Note: every value here is a machine-learned estimate of the named method's result; none was calculated or measured. Some random noise has been added.

For a system consisting of the Mg(0001)/Sc2O3(110) (bixbyite structure) interface with O at 1 monolayer coverage (remark: not checked against measurements), the ML-estimated r2SCAN relaxed work of separation is 1.5 J/m².
The entry for the 1NN complex of N on the O sublattice with Bi substituting for Zr in monoclinic ZrO2 (remark: all defects neutral) records the ML-estimated HSE06 defect-pair binding energy as 3.3 eV.
The pair stabilization energy (energy saved by combining two neutral defects into a neutral complex) that ML-estimated HSE06 assigns to SiGe with Re substituting for Si sitting right next to Se occupying one Ge site is 1.9 eV.
Method: ML-estimated r2SCAN; property: segregation energy (negative when the best interface site is more stable than a site inside the semiconductor); structure: N occupying one Si site at the interface between amorphous Ga2O3 and Si(001) (remark: an idealized interface; a learned potential made the glass); value: about -1.7 eV.
What does ML-estimated r2SCAN give for the interface segregation energy of interstitial Pd at the interface of Ge(001) with an overlayer of amorphous Ho0.7Si0.3O1.41N0.16 (remark: an idealized interface; a learned potential made the glass)? 0.0 eV.
The ML-estimated HSE06 result for the pair binding strength (energy by which the neutral pair lies below its separate neutral constituents) of β-Ga2O3 with one Sc atom in an interstitial position sitting right next to the Se-on-O substitution is -0.99 eV.
When a complex of Br occupying one O site and Ag at an interstitial site at nearest-neighbour separation in In2O3 (Ia-3) (remark: all defects neutral) is treated with ML-estimated HSE06, the defect-pair binding energy is -0.44 eV.
The value we adopt for the ML-estimated HSE06 pair stabilization energy (energy saved by combining two neutral defects into a neutral complex) of the Mo interstitial immediately neighbouring the Sc_i defect in Si (Fd-3m) is 0.97 eV.
Within ML-estimated r2SCAN, the dopant segregation energy (best interface site relative to the semiconductor interior, negative if the interface is preferred) for an interstitial F atom in the interfacial region of amorphous Sc0.6La0.4O1.5/Si(001) (remark: an idealized interface; a learned potential made the glass) comes to -1.57 eV.
For the interfacial segregation energy (energy at the preferred interface site, taking the semiconductor interior as zero) for the vanadium interstitial located at the Si(001)/W (bcc) boundary (remark: an idealized interface), the ML-estimated r2SCAN value is -2.8 eV.
The table lists the ML-estimated HSE06 pair stabilization energy (energy saved by combining two neutral defects into a neutral complex) for Se on a host lattice site in the first coordination shell of an interstitial Fe atom in silicon as about 0.26 eV.
In the case of substitutional Co on the Ga site paired with an extra W atom between lattice sites at nearest-neighbour distance in Ga2O3 (C2/m), the pair stabilization energy (energy saved by combining two neutral defects into a neutral complex) from ML-estimated HSE06 is 3.5 eV.
Based on ML-estimated r2SCAN, the relaxed separation work (lower of the values for leaving the impurity on the film or on the substrate) for an interface holding 11.3 atoms of B per square nanometre between Ag(001) and baddeleyite-type ZrO2(-111) (remark: not checked against measurements) is estimated at 0.93 J/m2.
The ML-estimated r2SCAN number for the relaxed work of separation (cost per unit area of detaching the film, with the impurity on the more favourable face) of Cu(111) in contact with In2O3(0001) (corundum structure) across an interface containing Si at an areal density of 10.2 nm^-2 (remark: not checked against measurements) is 2.0 J/m².
We consider Be substituting for Si and an extra F atom between lattice sites in adjacent positions in the SiGe, ordered as zinc blende (the real alloy is random) lattice, for which the ML-estimated HSE06 neutral binding energy (referenced to the two isolated neutral defects, positive if pairing is favoured) is 1.6 eV.
